None of the values below was calculated or measured; each is a machine-learned estimate of what the named method would yield. Some random noise has been added.

Estimated pairwise binding energy for a complex of Br on a host lattice site and interstitial Cl at nearest-neighbour separation in Ge (Fd-3m) (remark: all defects neutral) (estimated HSE06): 2.6 eV.
Note on the first-neighbour pair formed by B at a site normally held by Si and substitutional Sr on the Si site in SiGe, ordered as zinc blende (the real alloy is random): pair dissociation energy (energy needed to split the neutral pair into isolated neutral defects) with estimated HSE06 is about 0.7 eV.
If estimated HSE06 is used for a single Ag atom replacing Si immediately neighbouring an extra vanadium atom between lattice sites in Si (Fd-3m) (remark: all defects neutral), the resulting pair binding energy is 2.2 eV.
Our estimated r2SCAN estimate of the relaxed work of separation (cost per unit area of detaching the film, with the impurity on the more favourable face) for an overlayer of Cu(111) on N-ended TaN(0001) (tungsten carbide structure) with N impurities at 1.2e15 cm⁻² at the buried interface (remark: not checked against measurements) is 0.27 J/m².
Within estimated HSE06, the neutral binding energy (referenced to the two isolated neutral defects, positive if pairing is favoured) for interstitial N paired with Re on the La sublattice at nearest-neighbour distance in hexagonal La2O3 comes to 2.9 eV.
The entry for an interstitial Ru atom placed at the PtGe2-on-Si(001) interface (remark: an idealized interface) records the estimated r2SCAN interface segregation energy (lowest-energy interface site minus semiconductor bulk site) as about -2.0 eV.
The estimated r2SCAN+rVV10 relaxed separation work for Ir(111) on Sr-ended SrHfO3(010) (orthorhombic perovskite structure) with 4.0e14 F atoms per square centimetre trapped beneath the film (remark: this method failed a lab check: a work of adhesion's change between two substrates) is 1.02 J/m².
When a complex of an interstitial Fe atom and an extra Co atom between lattice sites at nearest-neighbour separation in zinc-blende GaP is treated with estimated HSE06, the pairing energy (isolated neutral defects minus neutral pair, positive if bound) is about 1.38 eV.
As for a complex of interstitial C and substitutional B on the Ga site at nearest-neighbour separation in β-Ga2O3, the neutral-pair binding energy (positive when the pair is more stable than its separate neutral parts) with estimated HSE06 comes out at 1.25 eV.
Density functional theory with estimated r2SCAN puts the segregation energy (dopant energy at the best interface site minus that inside the semiconductor) for one As atom in place of a host Si atom at the amorphous Al0.5Ca0.5O0.91N0.23/Si3Ge(001) interface (remark: an idealized interface; a learned potential made the glass) at -0.8 eV.
The value we adopt for the estimated r2SCAN+rVV10 relaxed work of separation of Fe(110)/Co2Si-type Ni2Si(210) with 2/3 ML of S between film and substrate (remark: this method has passed no lab check, and failed one on pairs that react) is 1.01 J/m².
Turning to the Zn interstitial with the Ag interstitial as its nearest neighbour in wurtzite BeO, the estimated HSE06 neutral-pair binding energy (positive when the pair is more stable than its separate neutral parts) amounts to 0.4 eV.
The estimated r2SCAN value of the segregation energy (energy change on moving the dopant from inside the semiconductor to its most stable interface site) for a single Ru interstitial at the interface of amorphous SiO2 on Ge(001) (remark: an idealized interface; a learned potential made the glass) is about -1.0 eV.
The estimated r2SCAN bulk-to-interface segregation energy for Te on a host lattice site located at the SiGe(001)/Ta2Si boundary (remark: an idealized interface) is -2.21 eV.
Turning to Nb(110) on LaScO3(010) (orthorhombic perovskite structure) with S at 2/3 monolayer coverage trapped beneath the film (remark: this method failed a lab check: a work of adhesion's change between two substrates), the estimated r2SCAN+rVV10 relaxed adhesion energy (work per area to split the interface, minimized over which surface keeps the impurity) amounts to 1.33 J/m2.
